Machine-learning estimates, not calculations

According to estimated HSE06, a Te_O-V_O pair in HZO (Pc) (long-range-ordered alloy) has a binding energy (positive if they attract) (Fermi level at the host's own trapped hole's level) of -0.75 eV.

At the surrogate HSE06 level, a S_C-Sn_C pair in 4H-silicon carbide shows a binding energy (positive if they attract) (S_C(+1) + Sn_C(0) → S_C–Sn_C(+1)) of -0.03 eV.

At the estimated HSE06 level, O on Al's site next to a vacancy of Al in rhombohedral LaAlO3 (R-3c) shows a binding energy (positive if they attract) (O_Al(0) + v_Al(-3) → O_Al–v_Al(-3)) of 0.34 eV.

At the ML-estimated HSE06 level, a N_F-O_F pair in α-calcium fluoride shows a binding energy (positive if they attract) (N_F(+2) + O_F(+1) → N_F–O_F(+3)) of 1.87 eV.

According to surrogate HSE06, a Li_i-Li_i pair in alpha-quartz silica (P3_221) has a binding energy (positive if they attract) (between neutral defects) of 3.75 eV.

At the estimated HSE06 level, Al on Si's site next to Hf on Zr's site in ZrSiO4 (I41/amd) shows a binding energy (positive if they attract) (Al_Si(0) + Hf_Zr(0) → Al_Si–Hf_Zr(0)) of 0.08 eV.

According to estimated HSE06, a Cl_O-H_i pair in hexagonal lanthanum oxide (P-3m1) has a binding energy (positive if they attract) (Cl_O(-1) + H_i(-1) → Cl_O–H_i(-2)) of 0.21 eV.

According to surrogate HSE06, a Cl_i-O_i pair in bixbyite indium oxide has a binding energy (positive if they attract) (Fermi level at the host's own trapped hole's level) of -0.7 eV.